Neural-network predictions for real and hypothetical materials (not calculations)

C18H30Cl2O2P2TeS2 (P-1) was studied in ML-r2SCAN+rVV10, where its ΔE(VB1–VB2) equals 0.065 eV. Within ML-r2SCAN+rVV10, TbAg3(CN)6·3H2O (P63/mcm) is found to have a ΔE(VB1–VB2) of 0.005 eV. Within ML-r2SCAN+rVV10, BaCaBiH (P3m1) is found to have a ΔE(VB1–VB2) of 0.005 eV. Within ML-r2SCAN+rVV10, BaMg5Bi4 (P-3m1) is found to have a ΔE(VB1–VB2) of 0.115 eV. CaY2O4 (Pnma) was studied in ML-r²SCAN, where its ΔE(VB1–VB2) equals 0.000 eV. Within ML-r²SCAN, Mg3InBiO6 (Pmc21) is found to have a ΔE(VB1–VB2) of 0.053 eV. Te2H13C14N (P212121) was studied in ML-r²SCAN, where its ΔE(VB1–VB2) equals 0.000 eV. BaAl2SiO6 (Cc) was studied in ML-r²SCAN, where its ΔE(VB1–VB2) equals 0.030 eV.